TiN (110)/1L-GeS junction / ML-r2SCAN+rVV10 with HSE06 band edges (remark: this method failed a lab check) / n-type Schottky barrier height: 1.23 eV
Rh (100)/1L-MoSe₂ junction / ML-r2SCAN+rVV10 with HSE06 band edges (remark: this method failed a lab check) / n-type Schottky barrier height: 0.90 eV
monolayer arsenene on Pd(111) / ML-r2SCAN+rVV10 with HSE06 band edges (remark: this method failed a lab check) / n-type Schottky barrier height: 0.99 eV
Al (110)/1L-MoSSe (Se side down) junction / ML-r2SCAN+rVV10 with HSE06 band edges (remark: this method failed a lab check) / n-type Schottky barrier height: 0.59 eV